| Crystal | Symmetry | System | Method | Remark | Result |
|---|---|---|---|---|---|
| hexagonal Mg2InGaO5 | #194 | - | ML-r²SCAN | - | integrated intensity of the strongest infrared absorption band 1693 km/mol |
| Ba4Zr12Ni9Rh3N20 | C2/m | - | ML-r²SCAN | - | interconnect figure of merit ρλ 42.5 ×10⁻¹⁶ Ω m² |
| tetragonal Ca15Te4Se8S3 | #142 | - | ML-r2SCAN shifted to the HSE06 gap | - | refractive index along the c axis at 589 nm 2.44 |
| tetragonal Ba6Te2As9Pd6 | #129 | - | ML-r2SCAN+rVV10 | - | interband contribution to ε_2 at 1.25 eV 12.6 |
| SrTi4Pd5Pt2 | Pm-3m | - | ML-r²SCAN | - | average volume per atom 16.9 Å^3/atom |
| cubic NbMnFeSb | #216 | - | ML-r²SCAN | - | first (lowest) plasmon energy 19.2 eV |
| tetragonal Na2HgO2 | #139 | F_O center, at the defect's most favorable μ limit | ML-r2SCAN with HSE06 band edges | further charges may be stable | defect formation energy ΔH_D,q (q = 0, E_F = E_V) 1.57 eV |
| Ru6CuP2 | Immm | - | ML-r²SCAN | - | E_form (SOC) -0.16 eV per atom |